These calculated values have been blurred a little, so none is exact

crystal  space group  case  method  remark  result
4H-silicon carbide  -  C-site B neighboring a Si monovacancy  approximate HSE06 hybrid DFT  B_C–v_Si(-2) can rearrange into a lower defect; B_C–v_Si can rearrange into a lower defect; v_Si can rearrange into a lower defect  Eb for B_C′ + V_Si′ → (B_C-V_Si)′′ (positive = bound) 0.19 eV
α-aluminium oxide  -  Al-site Y neighboring a native O interstitial  approximate HSE06 hybrid DFT  Y_Al–O_i(-2) is lower with its parts further apart  Eb for Y_Al^× + O_i′′ → (Y_Al-O_i)′′ (positive = bound) 0.73 eV
wurtzite GaN  P63mc  In on Ga's site next to Mn on Ga's site  approximate HSE06 hybrid DFT  -  Eb for In_Ga^× + Mn_Ga^× → (In_Ga-Mn_Ga)^× (positive = bound) 0.24 eV
zincblende zinc(II) sulfide  F-43m  S-site Cl neighboring Zn-site Na  approximate HSE06 hybrid DFT  -  Eb for neutral defects (positive = bound) 4.67 eV
2H-tungsten disulphide  P63/mmc  S-site C neighboring S-site N  approximate HSE06 hybrid DFT  -  Eb for EF at the VBM (positive = bound) 0.31 eV
A-type lanthanum(III) oxide  -  O monovacancy neighboring interstitial H  approximate HSE06 hybrid DFT  the atom fills the vacancy  Eb for neutral defects (positive = bound) 2.88 eV
2H-WSe2  P63/mmc  N on Se's site next to Ta on W's site  approximate HSE06 hybrid DFT  -  Eb for N_Se^× + Ta_W′ + h⁺ → (N_Se-Ta_W)^× (positive = bound) 0.43 eV
HZO  Pc  O-site C neighboring Hf-site Sc, ordered alloy structure  approximate HSE06 hybrid DFT  -  Eb for neutral defects (positive = bound) 2.56 eV
cubic boron arsenide  -  B-site Be neighboring a B monovacancy  approximate HSE06 hybrid DFT  -  Eb for Be_B′ + V_B^× + h⁺ → (Be_B-V_B)^× (positive = bound) 0.21 eV
IGZO  P2/m  Ga on the Zn site neighboring Ga on the Zn site, ordered alloy structure  approximate HSE06 hybrid DFT  -  Eb for EF at midgap (positive = bound) -0.37 eV
zincblende gallium(III) arsenide  F-43m  Ga-site Be neighboring Ga-site Be  approximate HSE06 hybrid DFT  -  Eb for neutral defects (positive = bound) -0.8 eV
magnesia  Fm-3m  Mg-site B neighboring Mg-site Li  approximate HSE06 hybrid DFT  some electrons of B_Mg(-2) may be the host's own  Eb for EF at the CBM (positive = bound) -0.14 eV
hafnium orthosilicate  I41/amd  Si on the Hf site neighboring Hf-site Ti  approximate HSE06 hybrid DFT  -  Eb for Si_Hf^× + Ti_Hf′ → (Si_Hf-Ti_Hf)′ (positive = bound) 0.87 eV
monoclinic HfO2  P21/c  Al on Hf's site next to interstitial H  approximate HSE06 hybrid DFT  -  Eb for Al_Hf′ + H_i′ → (Al_Hf-H_i)′′ (positive = bound) -0.15 eV
zinc-blende SiGe  F-43m  Sn on Ge's site next to a vacancy of Ge, an ordered alloy  approximate HSE06 hybrid DFT  Sn_Ge–v_Ge(-1) can rearrange into a lower defect; Sn_Ge(0) can rearrange into a lower defect; v_Ge(-1) can rearrange into a lower defect  Eb for EF at midgap (positive = bound) 0.53 eV
cubic Sc2O3  Ia-3  F on O's site next to Zr on Sc's site  approximate HSE06 hybrid DFT  -  Eb for F_O′ + Zr_Sc′ → (F_O-Zr_Sc)′′ (positive = bound) -0.27 eV
monoclinic ZrO2  P21/c  interstitial F next to interstitial H  approximate HSE06 hybrid DFT  F_i–H_i can rearrange into a lower defect; the host may rearrange around F_i(0); F_i can rearrange into a lower defect  Eb for neutral defects (positive = bound) 5.04 eV
bixbyite indium sesquioxide  -  O-site N neighboring interstitial H  approximate HSE06 hybrid DFT  -  Eb for N_O′ + H_i^• → (N_O-H_i)^× (positive = bound) 1.5 eV
rutile TiO2  P42/mnm  Ga on Ti's site next to Ga on Ti's site  approximate HSE06 hybrid DFT  sensitive to the host's soft mode; Ga_Ti–Ga_Ti can rearrange into a lower defect  Eb for EF at midgap (positive = bound) 0 eV
rhombohedral lanthanum aluminum oxide  R-3c  Al-site Hf neighboring O-site N  approximate HSE06 hybrid DFT  -  Eb for EF at the CBM (positive = bound) 0.55 eV
c-silicon  -  Sn on a lattice site neighboring interstitial F  approximate HSE06 hybrid DFT  -  Eb for neutral defects (positive = bound) 0.11 eV
calcium fluoride  Fm-3m  Ca monovacancy neighboring interstitial H  approximate HSE06 hybrid DFT  the host may rearrange around v_Ca–H_i(+1); the host may rearrange around v_Ca(0)  Eb for V_Ca^× + H_i^• → (V_Ca-H_i)^• (positive = bound) 1.74 eV
h-BN  P63/mmc  C on N's site next to a vacancy of B  approximate HSE06 hybrid DFT  C_N–v_B(+2) can rearrange into a lower defect; C_N–v_B can rearrange into a lower defect; v_B can rearrange into a lower defect  Eb for C_N^• + V_B^× + h⁺ → (C_N-V_B)^•• (positive = bound) 7.53 eV